Task: estimate the ML-DFT (r2SCAN) result for dolomite-type BaSn(BO$_3$)$_2$.
Answer: α$_V$/3 at room temperature 5.0 ppm/K

Task: estimate the ML-r2SCAN+rVV10 result for rutile-type cobalt(II) fluoride (110) on a hexagonal InGaO$_3$ (10-12) substrate (remark: this method failed a lab check).
Answer: interface separation energy 1.73 J/m2

Q: What does ML-r2SCAN+U give for Ca$_3$Ir$_2$O$_7$ (space group Cc)?
A: The average electron effective mass is 4.4 m_0.

Q: What does an ML model of a dielectric-dependent hybrid + spin-orbit coupling give for the SrSn$_{0.75}$Ge$_{0.25}$O$_3$/lead zirconate heterojunction (substrate: PbTiO$_3$(001)) (remark: this method failed a lab check)?
A: The conduction-band edge of PbZrO$_3$ above that of SrSn$_{0.75}$Ge$_{0.25}$O$_3$ is 0.71 eV.

Task: estimate the ML-r2SCAN+U+rVV10 result for a (11-1)-oriented CuBaO$_3$ surface (space group C2/m).
Answer: ionization potential (IP) 4.47 eV

Task: estimate the ML-DFT (r2SCAN) result for a neutral Lu vacancy in Lu8O11 (space group Cc) (Lu-rich).
Answer: formation enthalpy 3.47 eV

Task: estimate the ML-DFT (r2SCAN) result for a (110)-oriented Pd$_2$InSn surface (space group Fm-3m).
Answer: H adsorption energy (r2SCAN) -0.02 eV

Q: What does ML-r2SCAN+rVV10 give for non-crystalline Ga-Si-O (cation ratio Ga:Si = 74:26) (remark: a learned potential made the glass)?
A: The modulus of elasticity is 91 GPa.